# Learned estimates of DFT results for known or invented materials

- C8H20N2O10 in P2_1/c, No. 14: ML-r2SCAN+rVV10 shifted to the HSE06 gap lowest photon energy with direct absorption coefficient α_dir ≥ 10 μm⁻¹ 6.60 eV
- Nd2NiMnO6 in C2/c, No. 15: ML-r2SCAN+U shifted to the HSE06 gap lowest photon energy with direct absorption coefficient α_dir ≥ 10 μm⁻¹ 3.41 eV
- Sr2Mg2CuAs3 in P6_3/mmc, No. 194: ML-r2SCAN+rVV10 shifted to the HSE06 gap lowest photon energy with direct absorption coefficient α_dir ≥ 10 μm⁻¹ 2.43 eV
- Tm2GeTe4 in P1: ML-r2SCAN+rVV10 shifted to the HSE06 gap lowest photon energy with direct absorption coefficient α_dir ≥ 10 μm⁻¹ 1.76 eV
- BaSbAsO6 in P312: ML-r2SCAN shifted to the HSE06 gap lowest photon energy with direct absorption coefficient α_dir ≥ 10 μm⁻¹ 5.95 eV
- LiAcBe2H8 in P-3, No. 147: ML-r2SCAN shifted to the HSE06 gap lowest photon energy with direct absorption coefficient α_dir ≥ 10 μm⁻¹ 5.14 eV
- K8Ti14O33 in I4/m, No. 87: ML-r2SCAN shifted to the HSE06 gap lowest photon energy with direct absorption coefficient α_dir ≥ 10 μm⁻¹ 4.58 eV
- Cs3RbK2H6 in C2/m, No. 12: ML-r2SCAN+rVV10 shifted to the HSE06 gap lowest photon energy with direct absorption coefficient α_dir ≥ 10 μm⁻¹ 4.05 eV
- Ba2AgSbO6 in C2/m, No. 12: ML-r2SCAN shifted to the HSE06 gap lowest photon energy with direct absorption coefficient α_dir ≥ 10 μm⁻¹ 2.31 eV
- HF in Cmcm, No. 63: ML-r2SCAN+rVV10 shifted to the HSE06 gap lowest photon energy with direct absorption coefficient α_dir ≥ 10 μm⁻¹ 10.62 eV
- Ba4Al2SiOs2O14 in P2_12_12_1, No. 19: ML-r2SCAN shifted to the HSE06 gap lowest photon energy with direct absorption coefficient α_dir ≥ 10 μm⁻¹ 3.04 eV
- Li2LaIO6 in P2_1/c, No. 14: ML-r2SCAN shifted to the HSE06 gap + spin-orbit coupling lowest photon energy with direct absorption coefficient α_dir ≥ 10 μm⁻¹ 5.55 eV
- Ba2MgP2 in Cmc21: ML-r2SCAN shifted to the HSE06 gap lowest photon energy with direct absorption coefficient α_dir ≥ 10 μm⁻¹ 2.44 eV
- MgF2 in Pbca, No. 61: ML-r2SCAN shifted to the HSE06 gap lowest photon energy with direct absorption coefficient α_dir ≥ 10 μm⁻¹ 10.19 eV
- Fe2Te2S2O13 in P-1, No. 2: ML-r2SCAN shifted to the HSE06 gap lowest photon energy with direct absorption coefficient α_dir ≥ 10 μm⁻¹ 4.00 eV
- NiInAlO4 in Imma, No. 74: ML-r2SCAN+U shifted to the HSE06 gap lowest photon energy with direct absorption coefficient α_dir ≥ 10 μm⁻¹ 5.24 eV
- CsNaCeSe3 in P2_1/m, No. 11: ML-r2SCAN+rVV10 shifted to the HSE06 gap lowest photon energy with direct absorption coefficient α_dir ≥ 10 μm⁻¹ 2.29 eV
- KTlB2Cl8 in R-3, No. 148: ML-r2SCAN+rVV10 shifted to the HSE06 gap lowest photon energy with direct absorption coefficient α_dir ≥ 10 μm⁻¹ 6.57 eV
- Li2Ca3(SeO3)4 in P-1: ML-r2SCAN shifted to the HSE06 gap lowest photon energy with direct absorption coefficient α_dir ≥ 10 μm⁻¹ 5.85 eV
- TlSrScBr6 in P-31c: ML-r2SCAN+rVV10 shifted to the HSE06 gap lowest photon energy with direct absorption coefficient α_dir ≥ 10 μm⁻¹ 4.37 eV
- Ag2GaSbTe4 in I-4, No. 82: ML-r2SCAN+rVV10 shifted to the HSE06 gap lowest photon energy with direct absorption coefficient α_dir ≥ 10 μm⁻¹ 1.48 eV
- C5H7ClNO4AsTl in P2_1/c, No. 14: ML-r2SCAN+rVV10 shifted to the HSE06 gap lowest photon energy with direct absorption coefficient α_dir ≥ 10 μm⁻¹ 4.45 eV
- KCa2Br5 in Cmcm, No. 63: ML-r2SCAN+rVV10 shifted to the HSE06 gap lowest photon energy with direct absorption coefficient α_dir ≥ 10 μm⁻¹ 6.37 eV
- Bi2NiO4 in Cmce: ML-r2SCAN shifted to the HSE06 gap lowest photon energy with direct absorption coefficient α_dir ≥ 10 μm⁻¹ 3.53 eV